# Approximate values from a learned model for possibly hypothetical materials (not first-principles results)

Compound; Symmetry; Case; Method; Remark; Result
amorphous Ge34Ga14Se46S6; -; -; ML-r2SCAN+D3; a learned potential made the glass; energy of formation -0.27 eV atom⁻¹
lanthanum scandate/strontium stannate heterojunction on a (001) BaHf0.25Ti0.75O3 substrate; -; -; an ML model of a dielectric-dependent hybrid + spin-orbit coupling; this method failed a lab check; barrier height for holes going from the first layer to the second layer 0.68 eV
monoclinic PtPo7O16; C2, monoclinic; niobium on the polonium site; ML-r2SCAN with HSE06 band edges; further charges may be stable; (+/0) CTL above the VBM 2.29 eV
orthorhombic Cs2LiInP2; Ibam, orthorhombic; -; ML-r2SCAN+rVV10; -; predicted E_gap 1.60 eV
YPt2/zinc oxide (10-10) stack; -; -; ML-DFT (r2SCAN); -; interfacial energy σ -1.25 J/m2
hexagonal titanium(0001) on an orthorhombic arsenic pentoxide (110) substrate; -; -; ML-r2SCAN+rVV10 with HSE06 band edges; this method failed a lab check; n-type barrier height 0.23 eV
monoclinic Y6VAs4P2S; C2/m, monoclinic; -; ML-DFT (r2SCAN); -; shear modulus 60 GPa
tetragonal CdLa2S4; I-4, tetragonal; -; ML-DFT (r2SCAN); -; ion-clamped dielectric constant (r²SCAN) 6.99
Bi2AuIn4Ge3; P-4m2; -; ML-DFT (r2SCAN); -; Drude plasma energy ħΩ_p 4.29 eV
amorphous Hf0.96Ga0.04O0.523N0.971; -; -; ML-r2SCAN+rVV10; a learned potential made the glass; gravimetric density 10.10 g cm⁻³
Zn3InAlSe6; R3; at 300 K; ML-DFT (r2SCAN); -; κ_lat without phonon-isotope scattering 5.2 W/m-K
two-layer Lu2CCl2 slab; -; -; ML-r2SCAN+rVV10; this method failed a lab check; interfacial work of separation 0.236 J/m2
rhombohedral La4Lu2O9; R-3c, rhombohedral; -; ML-DFT (r2SCAN); without LO-TO splitting; ω_max(Γ) 609 cm^-1
amorphous As31Ge16Te47Se6; -; -; ML-r2SCAN+D3; a learned potential made the glass; predicted band gap excluding tail states 1.07 eV
amorphous Al57La37Si6 oxide; -; -; ML-hybrid DFT (HSE06); a learned potential made the glass; predicted band gap including tail states 5.29 eV
film of silver(111) on ruthenium diboride-type osmium diboride (210); -; -; ML-r2SCAN+rVV10; this method failed a lab check; ideal work of separation (W_sep) 2.28 J/m2
trigonal HoSnSbO6; P312, trigonal; -; ML-hybrid DFT (HSE06); 4f levels left out; predicted E_gap 4.84 eV
Fm-3m Ag(111) on P63/mmc GaSe(0001); -; -; ML-r2SCAN+rVV10; this method failed a lab check; separation work 0.52 J/m2
P63/mmc BaNiO3(10-10) on P43212 ZnP2(001); -; -; ML-r2SCAN+rVV10 with HSE06 band edges; -; barrier height for holes going from the film to the substrate -1.75 eV
tetragonal Cu2CaTi2O7; I4/mmm, tetragonal; -; ML-DFT (r2SCAN); -; ion-clamped dielectric constant (r²SCAN) 7.15
amorphous 44.4ZrO2–17Ta2O5–22.2TiO2–16.4HfO2 (mol%); -; -; ML-r2SCAN with HSE06's shift; "a learned potential made the glass; this method failed a lab check"; predicted optical band gap Eg from the Tauc plot 4.46 eV
tetragonal ZnSe2 (zinc diselenide); P-42_1m, tetragonal; -; ML-r2SCAN+rVV10; -; effective mass of holes 0.95 m₀
rhombohedral Sr7Ru6O21; R3, rhombohedral; -; ML-DFT (r2SCAN); -; formation energy -2.05 eV atom⁻¹
tetragonal Ti4TaC3N2; I4/mmm, tetragonal; -; ML-DFT (r2SCAN); -; shear modulus 218 GPa
amorphous 79.1SiO2–13La2O3–7.9ZrO2 (mol%); -; -; ML-r2SCAN+rVV10; a learned potential made the glass; formation energy E_f -3.21 eV atom⁻¹
cubic iridium(100) on a tetragonal magnesium fluoride (100) substrate, fit 4; -; -; ML-r2SCAN+rVV10 with HSE06 band edges; this method failed a lab check; n-type barrier height 3.54 eV
rhombohedral KZn4As3; R-3m, rhombohedral; calculated at 300 K; ML-r2SCAN+rVV10; -; κ_lat without phonon-isotope scattering 1.71 W/m-K
tetragonal ordered Hf0.75Zr0.25O2; I-42m, tetragonal; titanium on the zirconium site; ML-hybrid DFT (HSE06); further charges may be stable; (0/-) CTL above the VBM 4.23 eV
Ir3In on amorphous ZrO2; -; -; ML-DFT (r2SCAN); "a learned potential made the glass; this method failed a lab check"; metal gate effective work function 4.38 eV
V3Sn in contact with a-HfO2; -; -; ML-DFT (r2SCAN); a learned potential made the glass; work of separation with slabs frozen at the interface geometry 1.32 J/m2
tetragonal Dy3Tm2VS8; I-4m2, tetragonal; -; ML-DFT (r2SCAN); -; bulk elastic modulus 83 GPa
triclinic Ti7Mn6W6C8; P-1, triclinic; -; ML-DFT (PBEsol); -; shear modulus 131 GPa